These calculated values have been blurred a little, so none is exact

At the approximate r2SCAN level, Mn atom at an interstitial site in charge state +2 in GeO2 (α-quartz, unpaired electrons: 5) shows a migration barrier (along [0 0 1]) of 0.01 eV. At the approximate r2SCAN level, Sb_i(-1) in BeO (wurtzite) shows a migration enthalpy (within the (0 0 1) plane) of 1.47 eV. According to approximate r2SCAN, interstitial P atoms carrying total charge +1 in Si2N2O (orthorhombic) has a rate-limiting migration barrier (along [0 0 1]) of 0.84 eV. According to approximate r2SCAN, Ge(i)(0) in HfSiO4 in I41/amd (zircon-type) (remark: The lowest form's or the saddle's largest moves, in the smaller cell and then in HSE06, add up to over 0.8 Å, so HSE06's value is less sure) has an energy barrier for diffusion (excluding formation) (along [0 0 1]) of 0.49 eV. According to approximate r2SCAN, Fe_i in charge state 0 in orthorhombic YF3 (unpaired electrons: 2) (remark: The lowest form's or the saddle's largest moves, in the smaller cell and then in HSE06, add up to over 0.8 Å, so HSE06's value is less sure) has a migration energy (along [0 1 0]) of 0.8 eV. At the approximate r2SCAN level, zinc migration by the interstitial mechanism in Y2O3 in Ia-3 (bixbyite, charge +2) shows a long-range migration barrier (in all three dimensions) of 0.49 eV. According to approximate HSE06, Ru interstitial [+1] in bixbyite Sc2O3 (unpaired electrons: 1) has a migration barrier (in all three dimensions) of 1.94 eV. At the approximate r2SCAN level, F migration by the vacancy mechanism in SnO2 in P42/mnm (rutile, on O's site, paired with a vacancy of O, charge +1) (remark: The lowest form has the vacancy as far from the guest as the definition allows, so they may repel, and be kept together only by the definition; In r2SCAN, at the highest saddle, a mostly filled level lies 0.13 eV above the host's conduction edge, so with that method's gap the defect may not hold this charge there) shows a migration barrier (in all three dimensions) of 2.79 eV. According to approximate r2SCAN, Ag(i) in the +2 charge state in LiTaO3 (rhombohedral, unpaired electrons: 1) has a migration enthalpy (within the (0 0 1) plane) of 1.71 eV. At the approximate r2SCAN level, Ar migration by the interstitial mechanism in ZrSiO4 in I41/amd (zircon-type, charge 0) (remark: In r2SCAN a form with the displaced host atom further from the guest, or the host further rearranged, lies up to 0.2 eV below the lowest compact form) shows a diffusion barrier (along [0 0 1]) of 0.39 eV. According to approximate HSE06, interstitial Br diffusion in WS2 in P63/mmc (bulk 2H, charge +1) has a migration barrier (within the (0 0 1) plane) of 0.16 eV. At the approximate r2SCAN level, interstitial C in the +4 charge state in Y3Al5O12 in Ia-3d (garnet) shows a migration barrier (in all three dimensions) of 2.43 eV. According to approximate r2SCAN, aluminum migration by the interstitial mechanism in HfO2 in P21/c (monoclinic, charge +3) has an activation energy for migration (within the (1 0 0) plane) of 2.72 eV. At the approximate r2SCAN level, Na_i [+1] in YOF in R-3m (rhombohedral) shows an activation energy for migration (within the (0 0 1) plane) of 3.39 eV. According to approximate r2SCAN, the +2 state of interstitial Pd in SrTiO3 (tetragonal) has a migration barrier (in all three dimensions) of 3.13 eV. According to approximate r2SCAN, Ru_i, q = +1 in BN (zinc-blende, unpaired electrons: 1) has a long-range migration barrier (in all three dimensions) of 2.48 eV. According to approximate HSE06, the Se_Te–V_Te complex, q = +2 in ZnTe in F-43m (zinc-blende) has a migration energy (in all three dimensions) of 1.26 eV. At the approximate r2SCAN level, the +2 state of Ca_int in La2O3 in P-3m1 (hexagonal) shows a diffusion barrier (within the (0 0 1) plane) of 1.36 eV. At the approximate HSE06 level, Sn substituting Si and migrating via a Si vacancy in the +1 charge state in 3C-SiC (unpaired electrons: 1) shows an activation energy for migration (in all three dimensions) of 8.08 eV.